Estimated by a model fitted to DFT

ML-HSE06 predicts that Si_i diffusion in ZnS (F-43m, #216) (zinc-blende, doubly positive) has a migration barrier of 0.95 eV.

estimated HSE06 gives Ta migration by the interstitial mechanism in Al2O3 (C2/m) (θ-phase, charge +5) a migration barrier of 2.38 eV.

surrogate r2SCAN predicts that F migration by the interstitial mechanism in TiO2 (I41/amd) (anatase, charge +1) has a migration barrier of 1.6 eV.

ML-predicted r2SCAN predicts that the Ge–vacancy pair moving on the Ta sublattice in TaC (Fm-3m, #225) (rock-salt) has a migration barrier of 4.33 eV.

estimated r2SCAN predicts that the Sb–vacancy pair moving on the C sublattice in C (Fd-3m, #227) (diamond-cubic, singly positive) has a migration barrier of 10.56 eV.

ML-r2SCAN predicts that Cr_i diffusion in CaF2 (Fm-3m, #225) (fluorite-type, singly positive) has a migration barrier of 1.7 eV.

estimated r2SCAN predicts that Br_i diffusion in LaAlO3 (R-3c, #167) (rhombohedral, triply positive) has a migration barrier of 1.79 eV.

estimated r2SCAN gives the W–vacancy pair moving on the Be sublattice in BeO (P6_3mc, #186) (wurtzite, doubly negative) a migration barrier of 2.96 eV.

ML-predicted HSE06 predicts that I_i diffusion in ordered Hf0.5Zr0.5O2 (Pc, #7) (ordered ferroelectric, singly positive) has a migration barrier of 1.09 eV.

ML-estimated r2SCAN predicts that As_i diffusion in ZnO (singly negative) has a migration barrier of 1.04 eV.

ML-HSE06 gives the Ba–vacancy pair moving on the Si sublattice in SiC (F-43m, #216) (3C, doubly positive) a migration barrier of 5.53 eV.

ML-r2SCAN gives interstitial vanadium diffusion in Si3N4 (P6_3/m, #176) (β-phase, triply positive) a migration barrier of 0.71 eV.